Estimates, from a fitted model

# ML-estimated electrical resistivity [μΩ·cm]
In3Au, 21.3
NbSnAs, 236
TiTe2Pd2Se2, 162
Ni5Si3, 43.3